Cu3B7O13I (F-43c) by ML-PBE0 -> predicted VBM–CBM gap 3.45 eV
ScGeSbO6 (P4_2nm) by ML-HSE06 -> predicted VBM–CBM gap 4.01 eV
Ra2ZnPb2O7 (P-1) by ML-HSE06 -> predicted VBM–CBM gap 1.42 eV
Ba2CaUO6 (Fm-3m) by ML-HSE06 -> predicted VBM–CBM gap 4.14 eV
Sc3Ti2TaN6 (C2/m) by ML-HSE06 -> predicted VBM–CBM gap 0.00 eV
Na2RhC4 (C2/m) by ML-HSE06 -> predicted VBM–CBM gap 0.35 eV
BaCaSi (Pnma) by ML-HSE06 -> predicted VBM–CBM gap 0.65 eV
ordered Ba0.8Ca0.2Ta2O6 (C2) by ML-HSE06 -> predicted VBM–CBM gap 4.46 eV
K2U2SnC6 (C2/m) by ML-HSE06 -> predicted VBM–CBM gap 0.14 eV
KGaGe4Se6S4 (C2) by ML-HSE06 -> predicted VBM–CBM gap 2.93 eV
Pb2SiO6 (P2_1/c) by ML-HSE06 -> predicted VBM–CBM gap 1.32 eV
InMo3F12 (P2_1/c) by ML-HSE06 -> predicted VBM–CBM gap 2.81 eV
Li7TaMn7V2O15 (R-3m) by ML-HSE06 -> predicted VBM–CBM gap 2.23 eV
CoTiW2S6 (P63) by ML-HSE06 with spin-orbit coupling -> predicted VBM–CBM gap 0.46 eV
NbAs3O7 (P-1) by ML-DD-RSH-CAM with spin-orbit coupling -> predicted VBM–CBM gap 4.80 eV
Ge5Se7 (C2/m) by ML-HSE06 -> predicted VBM–CBM gap 0.00 eV